# ML estimates for known or invented materials

ML-r²SCAN+U+rVV10 run on TlMo2O2Cl7 in Pmmn finished: highest longitudinal phonon frequency at gamma = 1080 cm-1
ML-r²SCAN run on SrAu2(SO4)4 in C2/m finished: highest longitudinal phonon frequency at gamma = 1335 cm-1